AgBiSe2 (space group Pnma), Ag and Bi on each other's sites, charge: 0; ML-r²SCAN+rVV10; total energy change on exchanging the positions of two nearby atoms: 1.04 eV
As2TeS2 (space group C2/m), As_Te + Te_As antisite pair, charge: 0; ML-r²SCAN+rVV10; total energy change on exchanging the positions of two nearby atoms: 0.48 eV
Ba2AgN4Ga3 (space group P-4m2), Ga_N + N_Ga antisite pair, charge: 0; ML-r2SCAN; total energy change on exchanging the positions of two nearby atoms: 3.59 eV
SrNb4Se8 (space group C2/m), Se_Nb + Nb_Se antisite pair, charge: 0; ML-r2SCAN; total energy change on exchanging the positions of two nearby atoms: 4.81 eV
FeGe2 (space group I4/mcm), Fe and Ge on each other's sites, charge: 0; ML-r2SCAN; total energy change on exchanging the positions of two nearby atoms: 2.88 eV
melilite-type Ca2ZnSi2O7, Si_Zn + Zn_Si antisite pair, charge: 0; ML-r2SCAN; total energy change on exchanging the positions of two nearby atoms: 1.58 eV
TiFe4Si3 (space group P4/mmm), Ti_Si + Si_Ti antisite pair, charge: 0; ML-r2SCAN; total energy change on exchanging the positions of two nearby atoms: 2.11 eV
Mg3In16Sb3As14P (space group P-1), As_In + In_As antisite pair, charge: 0; ML-r²SCAN+rVV10; total energy change on exchanging the positions of two nearby atoms: 2.35 eV
Ti4Ta4W3 (space group C2/m), Ta and W on each other's sites, charge: 0; ML-r2SCAN; total energy change on exchanging the positions of two nearby atoms: -0.21 eV
MoPt2 (space group P63/mmc), Mo and Pt on each other's sites, charge: 0; ML-r²SCAN+rVV10; total energy change on exchanging the positions of two nearby atoms: 1.32 eV
yttrium oxyorthogermanate (space group C2/c), Ge_Y + Y_Ge antisite pair, charge: 0; ML-r2SCAN; total energy change on exchanging the positions of two nearby atoms: 3.29 eV
CaCu4Sn2 (space group I4/mcm), Cu_Sn + Sn_Cu antisite pair, charge: 0; ML-r2SCAN; total energy change on exchanging the positions of two nearby atoms: 1.19 eV
nickel monoaluminide (space group Pm-3m), Al_Ni + Ni_Al antisite pair, charge: 0; ML-r2SCAN; total energy change on exchanging the positions of two nearby atoms: 2.28 eV
Ba2SrBO6 (space group C2/m), Ba and Sr on each other's sites, charge: 0; ML-r2SCAN; total energy change on exchanging the positions of two nearby atoms: 0.68 eV
YTiN2 (space group P4/mmm), Y and Ti on each other's sites, charge: 0; ML-r2SCAN; total energy change on exchanging the positions of two nearby atoms: -0.29 eV
C13H16O5 (space group C2), H_C + C_H antisite pair, charge: 0; ML-r2SCAN; total energy change on exchanging the positions of two nearby atoms: 0.62 eV
Cr5Al8 (space group I-43m), Al_Cr + Cr_Al antisite pair, charge: 0; ML-r2SCAN; total energy change on exchanging the positions of two nearby atoms: 0.43 eV
Sc2Sn3TeO12 (space group Cmmm), Sc_Sn + Sn_Sc antisite pair, charge: 0; ML-r2SCAN; total energy change on exchanging the positions of two nearby atoms: 0.32 eV
CaNb2O4 (space group Pbcm), Ca_Nb + Nb_Ca antisite pair, charge: 0; ML-r2SCAN; total energy change on exchanging the positions of two nearby atoms: 6.80 eV
Ti2Ir9Cu (space group P4/mmm), Ir_Cu + Cu_Ir antisite pair, charge: 0; ML-r2SCAN; total energy change on exchanging the positions of two nearby atoms: -0.25 eV
Ba2Sn2Ge (space group C2/m), Ba_Ge + Ge_Ba antisite pair, charge: 0; ML-r2SCAN; total energy change on exchanging the positions of two nearby atoms: 2.51 eV
Fe4Ni3PtRh2 (space group P-4), Pt and Rh on each other's sites, charge: 0; ML-r2SCAN; total energy change on exchanging the positions of two nearby atoms: -0.14 eV
CaLa4Al5 (space group P4/mmm), Ca_Al + Al_Ca antisite pair, charge: 0; ML-r2SCAN; total energy change on exchanging the positions of two nearby atoms: 1.19 eV
Hf5Si3 (space group P6_3/mcm), Si_Hf + Hf_Si antisite pair, charge: 0; ML-r2SCAN; total energy change on exchanging the positions of two nearby atoms: 5.24 eV